Rough figures, taken from calculations and perturbed at random.

Density functional theory with approximate DFT (r2SCAN) puts the lowest total energy found for defects 4.21 Å apart minus that of the nearest pair in the -2 charge state for the Li–Li complex (Li_Mg–Li_Mg) in cubic MgO (#225) at about -0.2 eV.
The approximate r²SCAN+rVV10 with HSE06 band edges value of the valence band step from In2O3 to B for B(11-20)/In2O3(110) is 3.1 eV.
Note on Zn in place of Ge or Si at the interface of Si0.75Ge0.25 on Si(001) (1.69×10¹⁴ per cm²) (remark: the alloy is an ordered stand-in): segregation energy relative to bulk silicon with approximate hybrid DFT (HSE06) is about -0.37 eV.
Evaluating the metastable E_CBM - E(-/2-) for the Al–P complex (Al_Si–P_Si) in zircon (ZrSiO4) with approximate hybrid DFT (HSE06) gives 0.63 eV.
Estimated segregation energy relative to bulk silicon for H as an interstitial at the interface of Ge on Si(110) (1.59×10¹⁴ per cm²) (approximate DFT (r2SCAN)): 0.08 eV.
When Ga for Si in plane 3 (site 1, with 4 Si as neighbours) at a contact of amorphous Zr0.50Si0.50 on Si, sample 3 is treated with approximate r²SCAN (VASP, relaxed), the ΔΦBn is 0.44 eV.
The predicted rigid work of separation for monolayer GaSe on Ta2Se, using approximate r²SCAN+rVV10, is about 0.29 J m⁻².
As for migration of the Cu interstitial in β-Ga2O3 (1+ charge state), the upper-bound migration barrier for 3D percolation with approximate DFT (r2SCAN) comes out at 1.96 eV.
Note that the approximate hybrid DFT (HSE06) E_CBM - E(+/0) for Li on Zn's site next to a vacancy of Zn in wurtzite ZnO (P63mc) (remark: Li_Zn–v_Zn(+1) can rearrange into a lower defect) is 2.9 eV.
The short answer is that the approximate r²SCAN+rVV10 with HSE06 band edges conduction band step from PtTeSe to WSeTe for a vertical WSeTe/PtTeSe heterostructure of monolayers (remark: unreliable, as it has next to no gap) is 1.11 eV.
We consider the Si–vacancy complex (Si_Ga–V_As) in zinc-blende GaAs (#216) (remark: Si_Ga–v_As can rearrange into a lower defect; v_As can rearrange into a lower defect), for which the approximate hybrid DFT (HSE06) E_bind (positive = bound) for Si_Ga^+ + V_As^+ -> (Si_Ga–V_As)^2+ is -0.12 eV.
Q: What is the approximate DFT (r2SCAN) segregation energy at the most favourable site for a solid solution of tantalum in molybdenum at a temperature of 650 K? A: about -0.5 eV.
